Surrogate-model predictions

P-4m2 AlInAs2(001) [zincblende (100)] on Fm-3m CrN(100)
functional: estimated r2SCAN+rVV10
separation work: 1.08 J m⁻²

Ni$_3$N(0001) deposited on MgSe(100)
functional: estimated r2SCAN+rVV10
remark: this method failed a lab check: work of separation
separation work: 1.61 J m⁻²

RuAs$_2$(101) deposited on Cu$_2$CdSiTe$_4$(001)
functional: estimated r2SCAN+rVV10
separation work: 1.19 J m⁻²

AlB2-type YSi$_2$(10$\bar{1}$0) deposited on LaOF(001)
functional: estimated r2SCAN+rVV10
remark: this method failed a lab check: work of separation
separation work: 1.06 J m⁻²

Fe$_3$Al(100) deposited on WSi$_2$(101)
functional: estimated r2SCAN+rVV10
separation work: 4.12 J m⁻²

NiTe$_2$(0001) deposited on Na$_3$As(10$\bar{1}$0)
functional: estimated r2SCAN+rVV10
remark: this method failed a lab check: work of separation
separation work: 0.5 J m⁻²

hexagonal NbN(10$\bar{1}$0) deposited on PdCoO$_2$(01$\bar{1}$2)
functional: estimated r2SCAN+rVV10
separation work: 2.62 J m⁻²

WC(10$\bar{1}$1) deposited on Sr$_2$PdO$_3$(001)
functional: estimated r2SCAN+rVV10
remark: this method failed a lab check: work of separation
separation work: 1.69 J m⁻²

tetragonal MoO$_2$(001) deposited on TaGe$_2$(10$\bar{1}$0)
functional: estimated r2SCAN+rVV10
separation work: 2.41 J m⁻²

ZrRh$_3$(100) deposited on bcc W(100)
functional: estimated r2SCAN+rVV10
separation work: 5.98 J m⁻²

R-3m HgIn(01-12) on Fm-3m Cu(100)
functional: estimated r2SCAN+rVV10
separation work: 1.98 J m⁻²

TiB(101) deposited on SrMg(100)
functional: estimated r2SCAN+rVV10
separation work: 2.45 J m⁻²

Imm2 Cu2SnTe3(010) on P63/mmc Zr(0001)
functional: estimated r2SCAN+rVV10
separation work: 2.36 J m⁻²

ZrRu(100) deposited on Pd(100)
functional: estimated r2SCAN+rVV10
separation work: 5.16 J m⁻²

Ni$_3$Se$_2$(10$\bar{1}$1) deposited on ZrC(100)
functional: estimated r2SCAN+rVV10
separation work: 1.48 J m⁻²

V$_3$B$_2$(201) deposited on ilmenite-type CaSnO$_3$(10$\bar{1}$4)
functional: estimated r2SCAN+rVV10
remark: this method failed a lab check: work of separation
separation work: 2.98 J m⁻²